# Machine-learning estimates for real and hypothetical materials (not calculations)

When germanium in copper at 500 K is calculated with ML-DFT-r2SCAN, the free energy of solute segregation to grain boundaries is -0.39 eV.
We ran ML-DFT-r2SCAN on iron in iridium at 900 K and found that its free energy of solute segregation to grain boundaries is -0.15 eV.
When rhenium in nickel at 800 K is calculated with ML-DFT-r2SCAN, the free energy of solute segregation to grain boundaries is -0.16 eV.
We ran ML-DFT-r2SCAN on lanthanum in titanium at 550 K and found that its free energy of solute segregation to grain boundaries is -0.44 eV.
When bismuth in titanium at 550 K is calculated with ML-DFT-r2SCAN, the free energy of solute segregation to grain boundaries is -0.39 eV.
When oxygen in ruthenium at 600 K is calculated with ML-DFT-r2SCAN, the free energy of solute segregation to grain boundaries is -1.46 eV.
When mercury in gold at 700 K is calculated with ML-DFT-r2SCAN, the free energy of solute segregation to grain boundaries is -0.26 eV.
We ran ML-DFT-r2SCAN on nitrogen in aluminum at 450 K and found that its free energy of solute segregation to grain boundaries is -0.39 eV.
When rhodium in copper at 850 K is calculated with ML-DFT-r2SCAN, the free energy of solute segregation to grain boundaries is -0.13 eV.
We ran ML-DFT-r2SCAN on lithium in copper at 900 K and found that its free energy of solute segregation to grain boundaries is -0.23 eV.
We ran ML-DFT-r2SCAN on lead in gold at 550 K and found that its free energy of solute segregation to grain boundaries is -0.48 eV.
We ran ML-DFT-r2SCAN on bismuth in nickel at 450 K and found that its free energy of solute segregation to grain boundaries is -1.16 eV.
When sodium in aluminum at 750 K is calculated with ML-DFT-r2SCAN, the free energy of solute segregation to grain boundaries is -0.77 eV.
When hafnium in copper at 850 K is calculated with ML-DFT-r2SCAN, the free energy of solute segregation to grain boundaries is -0.82 eV.
When Sn in Al at 550 K is calculated with ML-DFT-r2SCAN, the free energy of solute segregation to grain boundaries is -0.67 eV.
We ran ML-DFT-r2SCAN on tantalum in nickel at 500 K and found that its free energy of solute segregation to grain boundaries is -0.52 eV.
When strontium in molybdenum at 750 K is calculated with ML-DFT-r2SCAN, the free energy of solute segregation to grain boundaries is -2.22 eV.
We ran ML-DFT-r2SCAN on oxygen in copper at 500 K and found that its free energy of solute segregation to grain boundaries is -0.87 eV.
We ran ML-DFT-r2SCAN on sodium in iridium at 600 K and found that its free energy of solute segregation to grain boundaries is -0.93 eV.
We ran ML-DFT-r2SCAN on lithium in aluminum at 450 K and found that its free energy of solute segregation to grain boundaries is -0.23 eV.
We ran ML-DFT-r2SCAN on P-doped hcp-Co at 750 K and found that its free energy of solute segregation to grain boundaries is -0.77 eV.
We ran ML-DFT-r2SCAN on mercury in aluminum at 650 K and found that its free energy of solute segregation to grain boundaries is -0.43 eV.
We ran ML-DFT-r2SCAN on lanthanum in nickel at 750 K and found that its free energy of solute segregation to grain boundaries is -2.19 eV.
We ran ML-DFT-r2SCAN on boron in molybdenum at 850 K and found that its free energy of solute segregation to grain boundaries is -2.90 eV.